Within ML-r2SCAN+U, ScCrO3 in #62 is found to have a log-log slope of magnetic moment versus volume of 0.2.

BeCuCrSe3 in #160 was studied in ML-r2SCAN+rVV10, where its log-log slope of magnetic moment versus volume equals 0.4.

Within ML-r²SCAN, GdRh3Ga2 in #191 is found to have a log-log slope of magnetic moment versus volume of 0.0.

Mg3Zn3CoS8 in Pm was studied in ML-r²SCAN, where its log-log slope of magnetic moment versus volume equals 0.4.

Within ML-r²SCAN, KV6Si8O24 in #12 is found to have a log-log slope of magnetic moment versus volume of 0.1.

Cr3Fe3B8 in Pmm2 was studied in ML-r²SCAN, where its log-log slope of magnetic moment versus volume equals 2.6.

Within ML-r²SCAN, Zr3CoRh in #38 is found to have a log-log slope of magnetic moment versus volume of 5.0.

K3CrF8 in #5 was studied in ML-r2SCAN+U, where its log-log slope of magnetic moment versus volume equals 0.1.